# Machine-learning estimates for materials that may not exist

| formula | symmetry | theory | result |
|---|---|---|---|
| AgNi4VCs4O10 | Pnma, no. 62 | ML-r2SCAN+U | mean atomic volume 18.8 Å³/atom |
| Ni5YB2 | Immm, no. 71 | ML-r²SCAN | ε2^inter(0.75 eV) 50.0 |
| B6H6 | Pbca | ML-r2SCAN+rVV10 | universal anisotropy factor AU 1.59 |
| Fe2Na4Ag2O5 | P42/mnm, no. 136 | ML-r²SCAN | asymptotic Curie temperature -593 K |
| Mg3Sr2H10 | C2/m, no. 12 | ML-r2SCAN+SOC | spin splitting ΔCB 0.0 meV |
| InCu2Zr2 | Cmmm, no. 65 | ML-r²SCAN | highest plasma frequency ωp in any direction 4.54 eV |
| Ti2PTe2 | R-3m, no. 166 | ML-r2SCAN+rVV10 | position of the reflectivity dip 612 nm |
| Zn6Hg3TeW2O18 | P-1, no. 2 | ML-r²SCAN | band gap Eg neglecting spin-orbit coupling (r2SCAN) 2.06 eV |